Estimates for ideal, clean interfaces

| Crystal | Theory | Remark | Work of separation [J/m^2] |
|---|---|---|---|
| CoGe(001)/TiIr3(100) junction | ML-estimated r²SCAN+rVV10 | - | 4.87 |
| Im-3m Nb(100) on P42/mnm SnO2(110) | ML-estimated r²SCAN+rVV10 | this method failed a lab check: work of separation | 3.5 |
| InN(11-20)/CrN(100) junction | ML-estimated r²SCAN+rVV10 | - | 1.68 |
| La(001)/HfN(001) | ML-estimated r²SCAN+rVV10 | this method has passed no lab check, and failed one on pairs that react | 1.99 |